* C4H2CoN2O5S in P21: ML-HSE06 estimated band gap 3.6 eV
* Ba2InTaS6 in P21/c: ML-HSE06 estimated band gap 1.7 eV